Machine-learning estimates, not calculations

tetragonal CuGaSe2 (110)/cubic SrF2 (110) interface by ML-r²SCAN+rVV10 → work of separation 0.7 J/m²
hcp Os (0001)/fergusonite GdNbO4 (22-1) interface by ML-r²SCAN+rVV10 (remark: this method failed a lab check: work of separation) → work of separation 1.7 J/m²
CsCl-type LiTl (110)/orthorhombic Sb2Se3 (100) interface by ML-r²SCAN+rVV10 (remark: this method failed a lab check: work of separation) → work of separation 0.7 J/m²
TaN (001) (rock salt type) covered by Pd (111) by ML-r²SCAN+rVV10 (remark: this method has passed no lab check, and failed one on pairs that react) → work of separation 3.8 J/m²